Surrogate-model predictions

{"compound": "Fm-3m YPo(100) on Fm-3m SrSe(100)", "method": "surrogate r²SCAN+rVV10", "remark": "this method failed a lab check: work of separation", "interfacial work of separation [J m-2]": 0.56}
{"compound": "silver thioarsenate (010) on a RbLuS2(0001) substrate", "method": "surrogate r²SCAN+rVV10", "interfacial work of separation [J m-2]": 0.37}
{"compound": "PdCu3(100) on a rhombohedral lanthanum aluminate (01-12) substrate", "method": "surrogate r²SCAN+rVV10", "remark": "this method failed a lab check: work of separation", "interfacial work of separation [J m-2]": 1.36}
{"compound": "LaZn5(0001) on a tantalum disilicide (10-10) substrate", "method": "surrogate r²SCAN+rVV10", "interfacial work of separation [J m-2]": 2.85}
{"compound": "VRh3(100) on a ZrRu(100) substrate", "method": "surrogate r²SCAN+rVV10", "interfacial work of separation [J m-2]": 4.81}
{"compound": "zirconium silicon sulfide (001) on a zinc phosphide (001) substrate", "method": "surrogate r²SCAN+rVV10", "remark": "this method failed a lab check: work of separation", "interfacial work of separation [J m-2]": 0.66}
{"compound": "zinc cyanamide (110) on an InGaN2(100) [wurtzite (11-20)] substrate", "method": "surrogate r²SCAN+rVV10", "interfacial work of separation [J m-2]": 1.11}
{"compound": "silicon ditelluride (10-10) on a hafnium pentatelluride (010) substrate", "method": "surrogate r²SCAN+rVV10", "interfacial work of separation [J m-2]": 0.2}